Estimates for ideal, clean interfaces

Formula & Method & Remark & W$_{sep}$ [J/m^2] \\
\hline
I222 Ag2BaSnSe4(001) on P4/nmm Ba2OTe(001) & estimated r²SCAN+rVV10 & - & 0.4 \\
YCu$_5$(0001) (P6/mmm)/V$_2$C(010) (Pbcn) & estimated r²SCAN+rVV10 & - & 3.6 \\
Be(0001) on Si-ended CoSi(111) (FeSi structure) & estimated r²SCAN+rVV10 & this method has passed no lab check, and failed one on pairs that react & 3.6 \\
Rb$_2$PbCl$_6$(100) (Fm-3m)/NdN(100) (Fm-3m) & estimated r²SCAN+rVV10 & - & 1.1 \\
interface between CuAu(101) and graphite-type C(0001) & estimated r²SCAN+rVV10 & this method failed its lab check & 0.4 \\
KErS$_2$(10-14) (R-3m)/HfZrO$_4$(001) (P-1) [baddeleyite (001)] & estimated r²SCAN+rVV10 & - & 0.9 \\
NbP(103) (I4$_1$md)/Ta$_2$B(101) (I4/mcm) & estimated r²SCAN+rVV10 & - & 3.9 \\
HfMo$_2$(100) (Fd-3m)/Gd$_3$BiO$_3$(100) (C2/m) & estimated r²SCAN+rVV10 & this method failed a lab check: work of separation & 2.9 \\
HfZrO$_4$(001) (P2$_1$) [ferroelectric hafnia (100)]/SiO$_2$(100) (I-42d) & estimated r²SCAN+rVV10 & - & 2.5 \\
P63/mmc ZrNi3(10-10) on P4/nmm WO3(001) & estimated r²SCAN+rVV10 & this method failed a lab check: work of separation & 2 \\
Ta$_4$AlC$_3$(0001) (P6$_3$/mmc)/Pt$_2$Te$_3$(0001) (R-3m) & estimated r²SCAN+rVV10 & - & 2.1 \\
Ti$_3$AlC(100) (Pm-3m)/TaB(111) (Cmcm) & estimated r²SCAN+rVV10 & - & 4.1 \\
P6/mmm YB2(11-20) on R-3m RbHoO2(10-14) & estimated r²SCAN+rVV10 & this method failed a lab check: work of separation & 1.3 \\
Au(111) (Fm-3m)/ScNi$_2$(110) (Fd-3m) & estimated r²SCAN+rVV10 & - & 3.4 \\
interface between Ir(111) and YAlO$_3$(001) & estimated r²SCAN+rVV10 & this method failed a lab check: a work of adhesion's change between two substrates & 1.6 \\
Pb(100) (Fm-3m)/CdCN$_2$(01-12) (R-3m) & estimated r²SCAN+rVV10 & this method failed a lab check: work of separation & 0.5 \\
Fm-3m Cs2PtCl6(111) on R-3m Sb2Te3(0001) & estimated r²SCAN+rVV10 & - & 0.2 \\
Pt3Sn(111) on BeO(10−10) (wurtzite structure) & estimated r²SCAN+rVV10 & this method failed a lab check: a work of adhesion's change between two substrates & 0.6 \\
Nb$_3$Sn(111) (Pm-3n)/ZrS$_2$(0001) (P-3m1) & estimated r²SCAN+rVV10 & this method failed a lab check: work of separation & 1.9 \\
Ru$_7$B$_3$(0001) (P6$_3$mc)/TaIrTe$_4$(001) (Pmn2$_1$) & estimated r²SCAN+rVV10 & - & 2 \\
Au(110) (Fm-3m)/K$_2$S$_3$(100) (Cmc2$_1$) & estimated r²SCAN+rVV10 & this method failed a lab check: work of separation & 0.9 \\
interface between Pd(111) and baddeleyite-type ZrO$_2$(001) & estimated r²SCAN+rVV10 & this method failed a lab check: a work of adhesion's change between two substrates & 1.4 \\
Sb$_2$Te$_3$(0001) (R-3m)/RuSb$_2$(010) (Pnnm) & estimated r²SCAN+rVV10 & - & 0.4 \\
I4/mmm Sr4As2O(101) on Fm-3m GeTe(111) & estimated r²SCAN+rVV10 & - & 1 \\